formula & symmetry & method & result \\
\hline
tetragonal LaNa2O5Pb & P4/mmm, tetragonal & ML-r2SCAN & elastic constant (C11) 151 GPa \\
cubic CaF6Th & Fm-3m, cubic & ML-r²SCAN shifted to the HSE06 gap+SOC & efficiency of an ideal solar cell 0.5 μm thick by direct absorption 0.0 % \\